Surrogate-model predictions

| crystal | theory | remark | work of separation [J/m²] |
|---|---|---|---|
| RuAl2 (111) (Fddd)/ZnO (10-10) (P63mc) | ML-estimated r2SCAN+rVV10 | - | 2.34 |
| LuMg (111) (Pm-3m)/Ni3N (0001) (P6322) | ML-estimated r2SCAN+rVV10 | - | 4.06 |
| P63/mcm Ti5Si3(10-10) on Pm-3m YPd3(111) | ML-estimated r2SCAN+rVV10 | - | 3.49 |
| Mo (110) (Im-3m)/RbF (100) (Fm-3m) | ML-estimated r2SCAN+rVV10 | this method failed a lab check: work of separation | 0.35 |